Estimates, from a fitted model

# ML-estimated room-temperature thermal conductivity [W/(m K)]; ML-estimated energy of formation [eV/atom]; ML-estimated hardness [gigapascals]
ZrAs1.84S0.16 4.0 -1.02 6.0
CaSc2Ta2O9 2.0 -3.51 10
Tb2CoS7Cr2 1.2 -1.42 4.8
Na0.02Ag0.98Br 0.75 -0.53 0.11
KTa5Co2O15 2.4 -2.75 10
Co4SiSb2 8 -0.25 8
orthorhombic Y1.47Sc0.53Se3 (space group No. 63) 1.3 -2.06 2.9
MgNiSb (space group F-43m) 59 -0.40 3.7
Zn0.98Co0.02O 24 -1.80 4.7
trigonal Yb0.25Hf0.75Mg2Sb2 (space group No. 164) 1.7 -0.59 3.0
Cs3Gd2P3S12 0.9 -1.33 1.8
Al5ILaO11 2.8 -3.09 10
SnMoO4 7.5 -1.94 12
Sr2PCl 2.2 -1.91 2.3
AuSmWO6 2.9 -2.17 6.1
Zr4Co8Si9 37 -0.75 11
Rb4PdCl6 0.73 -1.81 0.78
TbAgSe2 0.9 -1.36 1.4
LiHoSe2 2.3 -1.91 2.0
CaGeS2O 2.1 -1.72 3.2
OsSe1.85S0.15 6.8 -0.42 11
LuV0.03Ta0.97O4 2.8 -3.51 5.7
Gd0.96Y0.04Sb 2.8 -1.25 2.9
HCSeO3F3 1.2 -1.24 1.2